Nb$_{2}$I$_{7}$BrF$_{2}$ in P1 by ML-r²SCAN+rVV10 => isochoric specific heat at 298 K 0.239 J/(g K)
Rb2Na14Pb3O14 in Immm by ML-r2SCAN meta-GGA => isochoric specific heat at 298 K 0.528 J/(g K)
AsSbS in P2$_{1}$ by ML-r²SCAN+rVV10 => isochoric specific heat at 298 K 0.309 J/(g K)
MnInAsO$_{6}$ in P4$_{2}$nm by ML-r²SCAN+U => isochoric specific heat at 298 K 0.469 J/(g K)
Al$_{4}$P$_{2}$S$_{3}$O$_{8}$ in P$\bar{1}$ by ML-r2SCAN meta-GGA => isochoric specific heat at 298 K 0.715 J/(g K)
AgSnAsPb$_{2}$F$_{15}$ in C2/m by ML-r2SCAN meta-GGA => isochoric specific heat at 298 K 0.418 J/(g K)
lithium manganate(V) in P$\bar{4}$3m by ML-r²SCAN+U => isochoric specific heat at 298 K 1.02 J/(g K)
Ag2Ni3F8 in C2/m by ML-r²SCAN+U => isochoric specific heat at 298 K 0.524 J/(g K)